Estimates, from a fitted model

Columns: ML-estimated lattice constant a [ångströms]; ML-estimated bulk modulus [gigapascals]
Cs3BiS3 (P213) = 11.43, 14.0
Cr1.47TeGa1.53 (Fm-3m) = 5.415, 62
K₂₁Tl₃Te₁₂C₁₆ (R-3c, No. 167) = 10.88, 17.7
TiAl0.33Si0.67Co2 (Fm-3m) = 6.165, 197
DyZnPS (R-3m, No. 166) = 4.002, 77
CuMn₂ (P6₃/mmc, No. 194) = 3.150, 100
Rb₅P₅FeCl₆O₁₃ (P4/nmm, No. 129) = 9.17, 26.4
Ca₆Ag₁₆O (Im-3m, No. 229) = 9.18, 66
Mn₂H₈S₃Cl₂O₁₂ (P2₁3, No. 198) = 9.19, 34.2
Hf0.15Zr0.85C0.93 (Fm-3m) = 5.314, 222
Ag₃In₂Se₂ (R-3m, No. 166) = 6.053, 53
GaCrO₂ (R-3m, No. 166) = 3.271, 131
Zr₀.₈₇CoSb₀.₉₈Bi₀.₀₂ (F-43m, No. 216) = 6.152, 135
YbCaSbO (P4/nmm, No. 129) = 4.136, 71
K₃As₀.₈₅Sb₀.₁₅ (Fm-3m, No. 225) = 7.85, 15.5